Learned estimates of DFT results for materials that may not exist (not simulated directly).

- Pnnm NiSb2(010) on top of Cmc2_1 Bi2SiO5(100): ML-r2SCAN+rVV10 dipole-induced potential shift at the interface -0.16 eV
- P21/c PrCuS2(001) on I-42d CuInS2(101): ML-r2SCAN+rVV10 shortest interatomic distance across the interface 2.33 Å
- CaCrF5 [#15]: ML-r2SCAN+U Pugh ratio (K/G) 2.26
- Pb3Pd2Cu [#11]: ML-r2SCAN meta-GGA rms electron group velocity at EF 7.34 ×10⁵ m/s
- Zr4CoIr2 [#166]: ML-r2SCAN meta-GGA −Re(ε)/Im(ε) at a wavelength of 633 nm 0.02
- Zr4Ta4BN9 [#21]: ML-r2SCAN meta-GGA daylight transmission at 10 nm thickness 33.4 %
- Sc(0001)/tetragonal zirconia-structured ZrO2(101) interface: ML-r2SCAN+rVV10 (remark: this method failed a lab check) min(W_sep, 2γ_metal) 2.65 J/m^2
- Ra2MgNp2ZnO10 [#2]: ML-r2SCAN shifted to the HSE06 gap optical absorption edge at 1 μm⁻¹ (direct transitions only) 4.09 eV
- NbPdAg2 [#99]: ML-r2SCAN meta-GGA ρ 10.3 g/cm3
- LaNi2GeN [#63]: ML-r2SCAN meta-GGA energy of the lowest-lying plasmon 14.7 eV
- TaIn2Fe6Si2TeS5 [#166]: ML-r2SCAN meta-GGA Debye temperature θD 326 K
- Sr2NiP2 [#194]: ML-r2SCAN meta-GGA (remark: probably metallic, and in good metals electrons carry most of the heat) glass limit of κ_lat 0.767 W/mK